Estimated by a model fitted to DFT

{"compound": "monoclinic HfO2", "system": "Cu atom at an interstitial site next to interstitial Cu", "method": "ML-predicted HSE06", "binding energy of the pair in charge state +2 [eV]": 0.14}
{"compound": "silicon", "system": "Te_Si-Co_i complex", "method": "surrogate HSE06", "pair binding energy for a Fermi level at the conduction band's bottom [eV]": 0.45}
{"compound": "BN", "space_group": "F-43m", "system": "La_B–V_B pair in the -3 charge state, zinc-blende", "method": "surrogate r2SCAN", "hopping barrier for long-range diffusion [eV]": 4.01}
{"compound": "zinc-blende AlAs", "system": "complex of bromine substituting for arsenic and rhenium in place of one aluminum atom", "method": "estimated HSE06", "binding energy (positive if they attract) (Br_As(+2) + Re_Al(+1) → Br_As–Re_Al(+3)) [eV]": -0.44}
{"compound": "α-Al2O3", "system": "C_Al substitution next to In in place of one Al atom", "method": "ML-estimated HSE06", "remark": "shallow levels aren't counted", "+3/+2 charge-state transition energy above the VBM [eV]": 0.2}
{"compound": "HfZrO4", "space_group": "Pc", "system": "first-neighbour pair formed by a single O interstitial and the Hf monovacancy, an ordered alloy", "method": "ML-estimated HSE06", "remark": "shallow levels aren't counted", "location of ε(+2/0) above the valence band edge [eV]": 1.05}
{"compound": "beta-Ga2O3", "space_group": "C2/m", "system": "Al on Ga's site next to Sr on Ga's site", "method": "estimated HSE06", "remark": "shallow levels aren't counted", "transition level above valence band (+1/0) [eV]": 0.62}
{"compound": "wurtzite GaN", "space_group": "P63mc", "system": "vacancy of N next to interstitial Be", "method": "ML-estimated HSE06", "remark": "shallow levels aren't counted", "transition level for +3/+1 relative to the VBM [eV]": 1.56}
{"compound": "C-type Y2O3", "system": "interstitial Co atom paired with N on the O sublattice at nearest-neighbour distance", "method": "surrogate HSE06", "remark": "shallow levels aren't counted", "+4/+2 level relative to the VBM [eV]": 1.03}
{"compound": "bixbyite In2O3", "space_group": "Ia-3", "system": "substitutional Be on the In site in the first coordination shell of an interstitial Cr atom", "method": "surrogate HSE06", "remark": "shallow levels aren't counted", "depth of the +3/+2 level below the CBM [eV]": 2.22}
{"compound": "germanium", "system": "S on Ge's site next to interstitial O", "method": "estimated HSE06", "complex binding energy, S_Ge(+2) + O_i(0) → S_Ge–O_i(+2) [eV]": 0.46}
{"compound": "wurtzite ZnO", "system": "P_Zn-Cr_i complex", "method": "ML-HSE06", "remark": "shallow levels aren't counted", "ε(+4/+3) referenced to the valence band edge [eV]": 0.78}
{"compound": "TiSi2", "space_group": "Fddd", "system": "vacancy-mediated Mo diffusion, C54, on Si's site, paired with a vacancy of Si", "method": "ML-estimated r2SCAN", "activation energy for migration [eV]": 1.54}
{"compound": "α-quartz SiO2", "system": "V_Si vacancy beside an Al_Si substitution", "method": "surrogate HSE06", "remark": "shallow levels aren't counted", "ε(-2/-3) − E_V [eV]": 5.5}
{"compound": "C", "space_group": "Fd-3m", "system": "nearest-neighbor pair of interstitial hydrogen and a B_C substitution", "method": "surrogate HSE06", "binding energy (positive if they attract) (B_C(-1) + H_i(-1) → B_C–H_i(-2)) [eV]": -1.33}
{"compound": "wurtzite AlN", "system": "C on N's site next to interstitial Be", "method": "ML-estimated HSE06", "binding energy (positive if they attract) (C_N(0) + Be_i(+2) → C_N–Be_i(+2)) [eV]": 0.54}
{"compound": "rutile TiO2", "space_group": "P42/mnm", "system": "complex of Re occupying one Ti site and Ga at a site normally held by O at nearest-neighbour separation", "method": "estimated HSE06", "remark": "shallow levels aren't counted", "+2/+1 thermodynamic level (from VBM) [eV]": 2.3}
{"compound": "ZrN", "system": "substitutional Li on the N sublattice diffusing with a N vacancy, rock-salt", "method": "ML-predicted r2SCAN", "migration barrier [eV]": 3.37}
{"compound": "zinc-blende ZnS", "space_group": "F-43m", "system": "one Cd atom in place of a host Zn atom with Cl substituting for S as its nearest neighbour", "method": "ML-HSE06", "reaction energy gain for Cd_Zn(0) + Cl_S(+1) → Cd_Zn–Cl_S(+1) [eV]": 0.16}
{"compound": "zinc-blende GaP", "space_group": "F-43m", "system": "Co interstitial paired with interstitial H", "method": "ML-estimated HSE06", "binding energy of the complex formed via Co_i(+1) + H_i(+1) → Co_i–H_i(+2) [eV]": -0.14}
{"compound": "zinc-blende InP", "space_group": "F-43m", "system": "Be_In-Na_In pair", "method": "ML-predicted HSE06", "complex binding energy with E_F at the conduction band's bottom [eV]": -0.44}
{"compound": "alpha-CaF2", "system": "I on F's site next to Mo on Ca's site", "method": "ML-predicted HSE06", "remark": "shallow levels aren't counted", "distance of the +1/0 level below the conduction band [eV]": 3.42}
{"compound": "BAs", "space_group": "F-43m", "system": "+2 state of the interstitial C atom, zinc-blende", "method": "ML-estimated r2SCAN", "migration barrier [eV]": 1.2}
{"compound": "zircon, ZrSiO4", "system": "nearest-neighbour pair of substitutional Hf on the Si site and an interstitial Cu atom", "method": "estimated HSE06", "remark": "shallow levels aren't counted", "location of ε(+2/+1) above the valence band edge [eV]": 2.18}
{"compound": "sinoite (Si2N2O)", "system": "complex of the Y_Si substitutional defect and C substituting for N at nearest-neighbour separation", "method": "surrogate HSE06", "binding energy (positive if they attract) (C_N(0) + Y_Si(0) → C_N–Y_Si(0)) [eV]": 0.54}
{"compound": "MgO", "space_group": "Fm-3m", "system": "interstitial tin diffusion, rock-salt, charge 0", "method": "ML-r2SCAN", "energy barrier for diffusion (excluding formation) [eV]": 0.65}
{"compound": "4H-SiC", "space_group": "P63mc", "system": "Sn_Si-O_i pair", "method": "ML-HSE06", "binding energy (positive if they attract) (Sn_Si(0) + O_i(+1) → Sn_Si–O_i(+1)) [eV]": -0.1}
{"compound": "hexagonal La2O3", "system": "C on La's site next to interstitial Na", "method": "ML-estimated HSE06", "binding energy (positive if they attract) (C_La(-5) + Na_i(0) → C_La–Na_i(-5)) [eV]": 1.71}
{"compound": "SiGe, ordered as zinc blende (the real alloy is random)", "system": "nearest-neighbour pair of an extra F atom between lattice sites and one Fe atom in an interstitial position", "method": "ML-estimated HSE06", "complex binding energy, F_i(-1) + Fe_i(0) → F_i–Fe_i(-1) [eV]": 0.29}
{"compound": "zinc-blende ZnSe", "system": "-2 state of the P_Zn–V_Zn complex", "method": "ML-predicted r2SCAN", "migration barrier [eV]": 1.96}
{"compound": "YOF", "space_group": "R-3m", "system": "interstitial S, q = 0, rhombohedral", "method": "ML-predicted r2SCAN", "kinetic barrier to long-range diffusion [eV]": 1.09}
{"compound": "crystalline InGaZnO4, with Ga and Zn ordered in rows", "system": "K occupying one Zn site directly beside substitutional W on the Ga site", "method": "ML-predicted HSE06", "binding energy, neutral complex from neutral partners [eV]": 2.63}